| formula | symmetry | theory | largest principal value of ω_p [eV] |
|---|---|---|---|
| Ag2Sb2SrZn | I4/mmm, no. 139 | ML-DFT (r2SCAN) | 2.3 |
| Ba2Ga4Te3Zn | P-4m2, no. 115 | ML-DFT (r2SCAN) | 3.8 |
| In12Ir5Sc18Y10 | P3m1, no. 156 | ML-DFT (r2SCAN) | 1.4 |
| Mg4Nb2Sc | I4/mmm, no. 139 | ML-DFT (r2SCAN) | 4.3 |